formula & space group & system & theory & remark & result \\
\hline
tetragonal Rb$_{8}$U$_{7}$Ag$_{7}$PoS$_{24}$ & P4mm, no. 99 & - & ML-r²SCAN+rVV10 & - & estimated electronic band gap 0.34 eV \\
amorphous Ta82Al18 oxide & - & - & ML-r²SCAN+rVV10 & a learned potential made the glass & mass density ρ$_{m}$ 6.92 g cm⁻³ \\
orthorhombic Y$_{7}$Ga$_{16}$Sb & Amm2, no. 38 & - & ML-r²SCAN & - & incompressibility 73 GPa \\
tetragonal CeTi$_{15}$Ni$_{6}$Ru$_{12}$ & P4/m, no. 83 & neutral nickel monovacancy ($\mathrm{V_{Ni}}$), Ni-rich & ML-r²SCAN & - & energy of formation 1.58 eV \\